Approximate values: calculated results with some random noise added.

For the (1+/2+) double donor level above the valence band for the Sn_C–Ge_C complex in diamond (C) (remark: Ge_C–Sn_C(+2) may not be converged; Ge_C–Sn_C(+1) may not be converged), the approximate hybrid DFT (HSE06) value is -0.03 eV.
The approximate DFT (r2SCAN) prediction for the GB segregation energy E_seg per defect of the Cu Σ5(100) twist boundary with C_i at interstitial site 1 and S_Cu at the tight site is about -0.54 eV.
Within approximate hybrid DFT (HSE06), the peak energy of the highest guest-atom jump for S migration by the vacancy mechanism in BeO (P63mc, wurtzite, on O's site, paired with a vacancy of O, charge 0) (remark: At the highest saddle the closed shell isn't the lowest electronic state) comes to about 4.67 eV.
The value we adopt for the approximate hybrid DFT (HSE06) metastable (3+/4+) transition level below the conduction band of the Sc_Zr–Cl_O complex in m-ZrO2 (remark: the host may rearrange around Cl_O–Sc_Zr(+4)) is 5.1 eV.
At the approximate r2SCAN+rVV10 with HSE06 band edges level, the conduction band offset (top layer relative to the bottom layer) for HfS2/MoO3 bilayer (remark: unreliable, as it has next to no gap) is about 1.99 eV.
With exchange and correlation described by approximate hybrid DFT (HSE06), the (4+/6+) transition level above the valence band for the Sr_La–N_O complex in hexagonal La2O3 (P-3m1) (remark: N_O–Sr_La(+6) may not be converged; the host may rearrange around N_O–Sr_La(+4); N_O–Sr_La(+4) may not be converged) is about 0.95 eV.
Density functional theory with approximate hybrid DFT (HSE06) puts the metastable (3+/4+) transition level below the conduction band for the S_O–Na_Zn complex in ZnO at 2.61 eV.
The approximate DFT (r2SCAN) ΔE_seg (deepest site) for the Ti(Br) alloy at 750 K is -1.25 eV.
Evaluating the (5-/3-) transition level below the conduction band for Mg on Hf's site next to W on Hf's site in HfZrO4 (Pc, an ordered alloy) (remark: some electrons of Mg_Hf–W_Hf(-5) may be the host's own; Mg_Hf–W_Hf(-5) may not be converged) with approximate hybrid DFT (HSE06) gives 0.4 eV.
The table lists the approximate DFT (r2SCAN) (1-/1+) transition level above the valence band for the Hf_Si–F_O complex in α-quartz SiO2 (P3_221) as about 4.39 eV.
Next is the N_O–Li_Mg complex in MgO, where approximate hybrid DFT (HSE06) puts the (2-/1-) double acceptor level below the conduction band at about 3.49 eV.
When P replacing Ge or Si at the interface between Si0.5Ge0.5 and the Si(110) substrate (1.19×10¹⁴ atoms/cm²) (remark: the alloy is an ordered stand-in) is treated with approximate hybrid DFT (HSE06), the E(solute at interface) − E(solute in bulk Si0.5Ge0.5) is about -0.08 eV.
Turning to the H_i–V_La complex in hexagonal La2O3 (P-3m1) (remark: the host may rearrange around v_La–H_i(+1); the host may rearrange around v_La(0)), the approximate hybrid DFT (HSE06) Eb (Fermi level at the host's own trapped hole's level, energy cost of separating the pair) amounts to 0.59 eV.
For the valence band offset (bottom layer relative to the top layer) for BiTeBr/BiTeI bilayer (remark: this method failed a lab check: barrier for holes), the approximate r2SCAN+rVV10 with HSE06 band edges value is about 0.25 eV.
Approximate hybrid DFT (HSE06) predicts the (0/2+) transition level below the conduction band for N on O's site next to interstitial F in monoclinic HfO2 (P21/c) (remark: N_O–F_i(+2) can rearrange into a lower defect; the host may rearrange around N_O–F_i(+2); N_O–F_i(0) can rearrange into a lower defect; N_O–F_i can rearrange into a lower defect) to be 3.92 eV.
For the ΔG_seg at grain boundaries for the Mo(Cu) alloy at 400 K, the approximate DFT (r2SCAN) value is -1.1 eV.
The approximate DFT (r2SCAN) value of the ΔE_seg (bulk Ge → interface) for Cu in an interfacial interstitial site of the Ge-on-Si(001) heterostructure (1.69×10¹⁴ atoms/cm²) (remark: another sort of site lies lower) is about -0.62 eV.
